Provenance: each value below was estimated by a machine-learned model emulating the named method, and none was calculated or measured. Some random noise has been added.

For reference, the surrogate HSE06 interstitial detachment energy (cost of moving the added interstitial far from the cluster, all species neutral) for the Pd_i defect held at the dopant-decorated vacancy CV in Ge (Fd-3m) is 3.3 eV.
Using surrogate r2SCAN, we find that the segregation energy (minimum dopant energy over interface sites minus its energy within the semiconductor) for one Ti atom in an interstitial position at the boundary between Si(111) and a film of Y3Ge5 (AlB2 type with ordered vacancies) (remark: an idealized interface) is about -0.3 eV.
If surrogate r2SCAN is used for a film of NiAl(110) on TiO2-ended cubic perovskite-type SrTiO3(001) with 4.4e14 atoms/cm² of Al at the interface (remark: not checked against measurements), the resulting interfacial work of separation is 1.6 J/m2.
Question: For the Ag(111)/SrO(001) (rock salt structure) interface after the addition of 3.8 Mn atoms per square nanometre (remark: this method failed a lab check: a work of adhesion's change between two substrates), what is the relaxed work of separation in surrogate r2SCAN+rVV10? Answer: 1.4 J/m².
The surrogate r2SCAN number for the relaxed separation work of Sc(0001)/W2C(111) (ζ-Fe2N structure) with 6.8e14 atoms/cm² of Zr between film and substrate (remark: not checked against measurements) is about 3.3 J/m2.
The value we adopt for the surrogate HSE06 neutral binding energy (referenced to the two isolated neutral defects, positive if pairing is favoured) of an extra Co atom between lattice sites captured by the Zr vacancy in Hf0.5Zr0.5O2 in hafnia's polar orthorhombic form, with Hf and Zr in alternate (001) planes is 9.0 eV.
